Approximate values: calculated results with some random noise added.

The value we adopt for the approximate HSE06 3D migration energy barrier E$_{m}$ of Ag interstitial migration in LAO (R$\bar{3}$c, rhombohedral, q = +1) is about 1.40 eV.
For reference, the approximate r²SCAN (0 0 1) in-plane migration barrier for Ti interstitial migration in aluminum nitride (P6$_{3}$mc, wurtzite, q = +2, unpaired electrons: 2) (remark: r2SCAN's barrier changed by +0.32 eV from the smaller supercell to the larger, so it may not be converged in the cell's size; The lowest form's or the saddle's largest moves, in the smaller cell and then in HSE06, add up to over 0.8 Å, so HSE06's value is less sure) is about 2.4 eV.
If approximate HSE06 is used for Au interstitial migration in SiGe (F$\bar{4}$3m, ordered zinc-blende, q = +1), the resulting 3D migration energy barrier E$_{m}$ is 0.03 eV.
The approximate HSE06 data give the migration barrier height along [0 1 0] for Ca interstitial migration in gallium(III) oxide (C2/m, β-phase, q = +2) as 0.58 eV.
The migration barrier height along [0 0 1] for Sb interstitial migration in disilicon dinitride oxide (Cmc2$_{1}$, orthorhombic, q = +1), according to approximate r²SCAN, is 0.81 eV.
In approximate r²SCAN, the migration barrier height along [1 0 0] associated with Na migration by the interstitial mechanism in HfZrO4 (Pc, ordered ferroelectric, charge +1) is 2.51 eV.
Q: What is the approximate HSE06 3D migration energy barrier E$_{m}$ for diffusion of P-site Se via P vacancies in indium phosphide (F$\bar{4}$3m, zinc-blende, q = +2) (remark: The guest and the vacancy have formal charges of one sign, so they may repel, and be kept together only by the definition)? A: about 2.2 eV.
For a system consisting of Si interstitial migration in gallium phosphide (F$\bar{4}$3m, zinc-blende, q = 0), the approximate r²SCAN 3D migration energy barrier E$_{m}$ is 1.1 eV.
